Estimates for ideal, clean interfaces

compound	functional	remark	work of separation [J/m²]
Bi (0001)/InSe (0001) [P63/mmc] interface	ML-predicted r2SCAN+rVV10	this method failed a lab check: work of separation	0.26
Nb3B2 (110)/Na (110) interface	ML-predicted r2SCAN+rVV10	-	1.55
YSe (100)/CuAlSe2 (110) interface	ML-predicted r2SCAN+rVV10	this method failed a lab check: work of separation	0.84
Al (001) on B-type pentoxide-type Ta2O5 (110)	ML-predicted r2SCAN+rVV10	this method failed a lab check: a work of adhesion's change between two substrates	1.09